Learned estimates of DFT results for possibly hypothetical materials (not simulated directly):

[ML-r2SCAN+U] Co₂SnTeO₈ [Cmmm] (remark: without LO-TO splitting): top optical phonon = 788 cm-1
[ML-r2SCAN+rVV10] layered perovskite NaYTiO₄ [Pbcm] (remark: without LO-TO splitting): top optical phonon = 862 cm-1
[ML-r²SCAN] Cu₂MnGeSe₂S₂ [Pmn2₁] (remark: without LO-TO splitting): top optical phonon = 346 cm-1
[ML-r²SCAN] CsPbPO₄ [Pnma] (remark: without LO-TO splitting): top optical phonon = 1093 cm-1
[ML-r²SCAN] YSc₆Cu₃O₁₁ [R3̄c] (remark: without LO-TO splitting): top optical phonon = 699 cm-1
[ML-r2SCAN+U] CoP₂O₆ [P3̄1m] (remark: without LO-TO splitting): top optical phonon = 981 cm-1
[ML-r2SCAN+rVV10] H₁₆C₃₀N₈O₁₅F₆ [Pm] (remark: without LO-TO splitting): top optical phonon = 3363 cm-1
[ML-r²SCAN] Co₂SrIn₃S₈ [P3] (remark: without LO-TO splitting): top optical phonon = 374 cm-1
[ML-HSE06] CsTl₄EuAl₄Mn₅O₂₀ [P4̄] (remark: without LO-TO splitting): top optical phonon = 870 cm-1
[ML-r²SCAN] BaLaTeO₆ [P312] (remark: without LO-TO splitting): top optical phonon = 659 cm-1
[ML-r2SCANh] CsKN₆ [R3̄m] (remark: without LO-TO splitting): top optical phonon = 2100 cm-1
[ML-r2SCAN+rVV10] BaCaAuBi [F-43m] (remark: without LO-TO splitting): top optical phonon = 129 cm-1
[ML-r2SCAN+rVV10] Bi₂O₂S [R3m] (remark: without LO-TO splitting): top optical phonon = 446 cm-1
[ML-r²SCAN] YMoN3 [P21/m] (remark: without LO-TO splitting): top optical phonon = 943 cm-1
[ML-r²SCAN] Y₂MgMnO₆ [R3̄] (remark: without LO-TO splitting): top optical phonon = 693 cm-1
[ML-r²SCAN] Sr2RhH7 [C2/c] (remark: without LO-TO splitting): top optical phonon = 1930 cm-1
[ML-r²SCAN] ScZnMgSe₃ [P2₁/m] (remark: without LO-TO splitting): top optical phonon = 280 cm-1
[ML-r2SCAN+rVV10] Sc₅Cr₄Te [P6̄m2] (remark: without LO-TO splitting): top optical phonon = 277 cm-1
[ML-r2SCAN+rVV10] K₁₀U₃Pa₂Ge₅Te₂₀ [P1̄] (remark: without LO-TO splitting): top optical phonon = 199 cm-1
[ML-r²SCAN] AgMg₂AlSe₄ [I4̄2m] (remark: without LO-TO splitting): top optical phonon = 355 cm-1
[ML-r²SCAN] K₂Mg(CO₃)₂ [R3̄m] (remark: without LO-TO splitting): top optical phonon = 1448 cm-1
[ML-r²SCAN] HfTi₂Se₃O₉ [R3m] (remark: without LO-TO splitting): top optical phonon = 875 cm-1
[ML-r²SCAN] Y₃Mg₃₄Al₂₄In₆Rh₃ [Fmm2] (remark: without LO-TO splitting): top optical phonon = 379 cm-1
[ML-r²SCAN] Ca₉La₂Ti₃Ga₃Si [Pm] (remark: without LO-TO splitting): top optical phonon = 284 cm-1
[ML-r²SCAN] MgRuIrO₆ [P3̄1c] (remark: without LO-TO splitting): top optical phonon = 695 cm-1
[ML-r²SCAN] KTlAgF₆ [C2] (remark: without LO-TO splitting): top optical phonon = 471 cm-1
[ML-r²SCAN] Zn4B6O12S [I-43m] (remark: without LO-TO splitting): top optical phonon = 1067 cm-1
[ML-r²SCAN] Sc₆AgSb₅AuSe₂ [Fddd] (remark: without LO-TO splitting): top optical phonon = 238 cm-1
[ML-r2SCAN+U] AlCr(BO₃)₂ [P2₁2₁2₁] (remark: without LO-TO splitting): top optical phonon = 1336 cm-1
[ML-r²SCAN] Sr₂VO₂(PO₄) [Pna2₁] (remark: without LO-TO splitting): top optical phonon = 1054 cm-1
[ML-r2SCANh] Sc₂(SO₃)₂(SO₄) [P2₁/c] (remark: without LO-TO splitting): top optical phonon = 1244 cm-1
[ML-r²SCAN] Na₅Sc₃TlO₉ [Pbca] (remark: without LO-TO splitting): top optical phonon = 608 cm-1